Hf3Y7Ga3Sb3 (space group No. 189) was studied in ML-r²SCAN, where its reflectance (450 nm) equals 42.6 %. Within ML-r²SCAN, La3CoPd (space group No. 14) is found to have a reflectance (450 nm) of 53.7 %. Within ML-r²SCAN, LaZnGa3 (space group I4mm) is found to have a reflectance (450 nm) of 60.8 %. CaNi2Al2 (space group No. 12) was studied in ML-r²SCAN, where its reflectance (450 nm) equals 48.7 %. Within ML-r²SCAN, Ti4Pd3Pt (space group No. 47) is found to have a reflectance (450 nm) of 43.6 %. Within ML-r²SCAN, TaAu9In2 (space group No. 123) is found to have a reflectance (450 nm) of 57.1 %. Tb2WCoSi2C (space group No. 8) was studied in ML-r²SCAN, where its reflectance (450 nm) equals 45.5 %. Within ML-r²SCAN, Nb6ScSb (space group No. 200) is found to have a reflectance (450 nm) of 55.7 %. Within ML-r²SCAN, MgHfRhZn (space group No. 216) is found to have a reflectance (450 nm) of 43.6 %. Within ML-r²SCAN, EuPdGa (space group No. 198) is found to have a reflectance (450 nm) of 51.1 %. Within ML-r²SCAN, Co4IrS8 (space group No. 1) is found to have a reflectance (450 nm) of 44.0 %. Sc4Zn4In3IrPt4 (space group No. 216) was studied in ML-r²SCAN, where its reflectance (450 nm) equals 42.3 %.